Cd0.8125Zn0.1875Te/Mg0.1875Cd0.8125Te (substrate: CdTe(001)) by ML-HSE06 with spin–orbit coupling (remark: this method failed a lab check) -> band offset VBM(first layer) − VBM(second layer) 0.15 eV
Ge0.6875Si0.3125/Ge (substrate: Al0.9375Ga0.0625As(110)) by ML-HSE06 with spin–orbit coupling (remark: this method failed a lab check) -> band offset VBM(first layer) − VBM(second layer) -0.21 eV